Surrogate-model predictions

crystal, theory, remark, work of separation (WoS) [J/m2]
F-43m BeSe(100) on F-43m SiC(110), estimated r2SCAN+rVV10, -, 1.25
B₆As(10-11)/ZnSnSb₂(110), estimated r2SCAN+rVV10, -, 2.31
F-43m NiMnSb(100) on P63/mmc MoTe2(0001), estimated r2SCAN+rVV10, this method failed a lab check: work of separation, 1.05
CaO(100)/BaMg₂Sb₂(10-11), estimated r2SCAN+rVV10, -, 0.55
MgAu(110)/YGe(001), estimated r2SCAN+rVV10, -, 1.62
Fd-3m Bi2Ru2O7(111) on P4/nmm BiOF(001), estimated r2SCAN+rVV10, this method failed a lab check: work of separation, 0.74
NiAl(110)/BiCuS₂(100), estimated r2SCAN+rVV10, this method failed a lab check: work of separation, 1.45
Cu₃Au(110)/PrMg(100), estimated r2SCAN+rVV10, -, 2.67
Fd-3m LaRh2(111) on Pm-3m RbHgF3(110), estimated r2SCAN+rVV10, this method failed a lab check: work of separation, 3.11
Hf(0001)/RbCl(100), estimated r2SCAN+rVV10, this method failed a lab check: work of separation, 0.43
MgAl₂O₄(110)/Cu₃VSe₄(110), estimated r2SCAN+rVV10, -, 1
Cu₂O(111)/MgO₂H₂(0001), estimated r2SCAN+rVV10, -, 0.42
Zr₂Si(101)/Ba₄Sb₂O(001), estimated r2SCAN+rVV10, this method failed a lab check: work of separation, 1.22
body-centered cubic W(100)/NdMg₂(100), estimated r2SCAN+rVV10, -, 3.51
ZnAs(010)/BaMg₂Sb₂(10-11), estimated r2SCAN+rVV10, -, 0.83
FePt(100)/Cu(100), estimated r2SCAN+rVV10, -, 3.34